Machine-learning estimates, not calculations

{"formula": "diamond-cubic Ge", "case": "interstitial Mn next to a N_i interstitial", "xc": "estimated HSE06", "complex binding energy for total charge +1 [eV]": 1.65}
{"formula": "wurtzite AlN", "case": "B_Al-Mo_Al complex", "xc": "estimated HSE06", "complex binding energy with E_F at the valence band's top [eV]": -0.2}
{"formula": "monoclinic HfO2", "sg": "P21/c", "case": "interstitial Cu next to interstitial N", "xc": "surrogate HSE06", "binding energy for all-neutral constituents [eV]": 3.28}
{"formula": "β-Ga2O3", "case": "interstitial Ni atom next to Ta occupying one Ga site", "xc": "surrogate HSE06", "reaction energy gain for Ta_Ga(+2) + Ni_i(+2) → Ta_Ga–Ni_i(+4) [eV]": -1.55}
{"formula": "zinc-blende ZnSe", "case": "substitutional chlorine on the selenium sublattice next to sulfur in place of one selenium atom", "xc": "surrogate HSE06", "binding energy (positive if they attract) (Cl_Se(+1) + S_Se(0) → Cl_Se–S_Se(+1)) [eV]": 0.07}
{"formula": "monoclinic ZrO2", "case": "nearest-neighbor pair of In replacing a Zr atom and Ca replacing a Zr atom", "xc": "estimated HSE06", "reaction energy gain for Ca_Zr(0) + In_Zr(-1) → Ca_Zr–In_Zr(-1) [eV]": 0.57}
{"formula": "α-quartz GeO2", "case": "N occupying one O site as a nearest neighbour of the Be_Ge substitutional defect", "xc": "ML-HSE06", "fixed-charge binding energy (q = 0) [eV]": 2.25}
{"formula": "HfZrO4", "sg": "Pc", "case": "nearest-neighbor pair of an O interstitial and Mn replacing a Zr atom, an ordered alloy", "xc": "estimated HSE06", "reaction energy gain for Mn_Zr(-1) + O_i(0) → Mn_Zr–O_i(-1) [eV]": 0.55}
{"formula": "zinc-blende InP", "case": "As-on-In substitution with a vacancy on the In sublattice as its nearest neighbour", "xc": "estimated HSE06", "binding energy for E_F pinned at the valence band's top [eV]": 0.39}
{"formula": "diamond cubic Si", "case": "first-neighbour pair formed by an extra Mn atom between lattice sites and the N-on-Si substitution", "xc": "ML-predicted HSE06", "complex binding energy with E_F at the conduction band's bottom [eV]": 2.07}
{"formula": "MgO", "sg": "Fm-3m", "case": "interstitial Ni atom directly beside Fe at a site normally held by Mg", "xc": "ML-HSE06", "binding energy of the neutral pair [eV]": 0.68}
{"formula": "diamond (C)", "case": "interstitial C next to interstitial F", "xc": "estimated HSE06", "binding energy evaluated at the valence band's top [eV]": 3.06}
{"formula": "4H-SiC", "case": "complex of Sb replacing a Si atom and a F_i interstitial", "xc": "ML-estimated HSE06", "binding energy (positive if they attract) (between neutral defects) [eV]": 3.73}
{"formula": "beta-Si3N4", "case": "Zr at a site normally held by Si immediately neighbouring H at an interstitial site", "xc": "ML-predicted HSE06", "complex binding energy, Zr_Si(0) + H_i(+1) → Zr_Si–H_i(+1) [eV]": 0.31}
{"formula": "hexagonal La2O3", "case": "chromium interstitial beside a missing oxygen atom", "xc": "estimated HSE06", "binding energy evaluated at mid-gap [eV]": 0.01}
{"formula": "bixbyite In2O3", "case": "Na interstitial paired with the Sc_In substitutional defect at nearest-neighbour distance", "xc": "ML-estimated HSE06", "charge-conserving binding energy for Sc_In(0) + Na_i(+1) → Sc_In–Na_i(+1) [eV]": 0.12}
{"formula": "α-Al2O3", "case": "Ba on Al's site next to interstitial N", "xc": "ML-HSE06", "binding energy of the complex formed via Ba_Al(0) + N_i(+2) → Ba_Al–N_i(+2) [eV]": 1.43}
{"formula": "α-quartz SiO2", "case": "Cd on Si's site next to interstitial O", "xc": "surrogate HSE06", "energy released by the reaction Cd_Si(-2) + O_i(0) → Cd_Si–O_i(-2) [eV]": 0.33}
{"formula": "wurtzite GaN", "case": "nearest-neighbour pair of Y occupying one Ga site and Fe occupying one Ga site", "xc": "ML-predicted HSE06", "pair binding energy for a Fermi level at the conduction band's bottom [eV]": 0.13}
{"formula": "BN", "sg": "F-43m", "case": "Mg substituting for B next to a single Ge atom replacing B", "xc": "surrogate HSE06", "binding energy (positive if they attract) (Ge_B(+1) + Mg_B(-1) → Ge_B–Mg_B(0)) [eV]": 0.58}
{"formula": "crystalline InGaZnO4, with Ga and Zn ordered in rows", "case": "nearest-neighbor pair of Zr on the In site and Ge in place of one In atom", "xc": "ML-estimated HSE06", "Fermi-level-dependent binding energy at the valence band's top [eV]": -0.22}
{"formula": "zinc-blende GaAs", "sg": "F-43m", "case": "La on Ga's site next to Si on Ga's site", "xc": "ML-HSE06", "binding energy of the complex formed via La_Ga(0) + Si_Ga(+1) → La_Ga–Si_Ga(+1) [eV]": 0.13}
{"formula": "HfSiO4", "sg": "I41/amd", "case": "substitutional Cu on the Hf sublattice paired with an Y atom occupying a Hf site", "xc": "estimated HSE06", "energy lowering upon pairing, Cu_Hf(-2) + Y_Hf(-1) → Cu_Hf–Y_Hf(-3) [eV]": -0.38}
{"formula": "zinc-blende GaSb", "sg": "F-43m", "case": "Zn occupying one Ga site immediately neighbouring the Sc_Ga substitutional defect", "xc": "ML-HSE06", "binding energy with the Fermi level at mid-gap [eV]": 0}